{"compound": "Ag2Al2Te3Se", "space_group": "C2", "method": "ML-HSEsol", "electronic dielectric constant": 6.90}
{"compound": "Sr3Ga2O6", "space_group": "I4/mmm", "method": "ML-PBEsol+U", "electronic dielectric constant": 4.09}
{"compound": "R-13B1", "space_group": "P2_1/c", "method": "ML-r²SCAN and r²SCAN+rVV10", "electronic dielectric constant": 2.19}
{"compound": "Sr5V3O12H", "space_group": "P-1", "method": "ML-r²SCAN", "electronic dielectric constant": 3.45}
{"compound": "Ba2Lu2CdTi3O12", "space_group": "R-3m", "method": "ML-r²SCAN", "r2SCAN-calculated ε_inf": 5.37}
{"compound": "CuGe3BiPtSe6", "space_group": "P21", "method": "ML-r²SCAN", "electronic dielectric constant": 15.9}
{"compound": "Hf2Mg4SnGeO12", "space_group": "P-1", "method": "ML-HSE", "electronic dielectric constant": 3.58}
{"compound": "HoSbTe3", "space_group": "R3m", "method": "ML-r²SCAN", "r2SCAN-calculated ε_inf": 16.2}
{"compound": "Tl2Ag2TiS4", "space_group": "I-42m", "method": "ML-HSE", "electronic dielectric constant": 6.77}
{"compound": "KHTeOF4", "space_group": "P2_1", "method": "ML-r²SCAN0", "electronic dielectric constant": 2.14}
{"compound": "Ag2CoSiTe3S", "space_group": "Cm", "method": "ML-r²SCAN", "electronic dielectric constant": 10.3}
{"compound": "Ra2NbF8", "space_group": "Cm", "method": "ML-HSE", "electronic dielectric constant": 2.41}
{"compound": "PbSbF5", "space_group": "Cc", "method": "ML-r²SCAN", "r2SCAN-calculated ε_inf": 2.99}
{"compound": "KMnAs", "space_group": "P4/nmm", "method": "ML-r²SCAN and HSE06", "electronic dielectric constant": 6.64}
{"compound": "ZnNi3Al4O10", "space_group": "P1", "method": "ML-HSE06, on the structure from r²SCAN+U", "electronic dielectric constant": 3.50}
{"compound": "Cs2BeSnTe4", "space_group": "I-42m", "method": "ML-r²SCAN", "r2SCAN-calculated ε_inf": 5.98}
{"compound": "SmAgUO5", "space_group": "Pca2_1", "method": "ML-r²SCAN", "electronic dielectric constant": 5.05}
{"compound": "Mg3ZnTe2S2O16", "space_group": "P2_1/c", "method": "ML-r²SCAN", "electronic dielectric constant": 3.11}
{"compound": "Na9Li3Ni2F16", "space_group": "Fm-3m", "method": "ML-r²SCAN+U and HSE06", "electronic dielectric constant": 1.92}
{"compound": "Ag2HgGeSe4", "space_group": "I-4", "method": "ML-r²SCANh", "electronic dielectric constant": 8.9}
{"compound": "NaEu(SO4)2", "space_group": "P-1", "method": "ML-r²SCAN", "electronic dielectric constant": 3.18}
{"compound": "ZnIn8NiTe2P8", "space_group": "P2/c", "method": "ML-HSE", "electronic dielectric constant": 10.4}
{"compound": "ZrO(SeO3)", "space_group": "Pnma", "method": "ML-r²SCAN", "r2SCAN-calculated ε_inf": 3.79}
{"compound": "Sr3Y10Sn3C6O36", "space_group": "R3", "method": "ML-r²SCAN", "electronic dielectric constant": 3.48}